According to ML-DFT (r2SCAN), the (101) surface of TaPd2Au (space group P4/mmm) has a specific surface energy of 1.77 J/m².

According to ML-DFT (r2SCAN), amorphous Y0.55W0.25Si0.13Sn0.07O1.975 (remark: a learned potential made the glass) has a static k value of 14.7.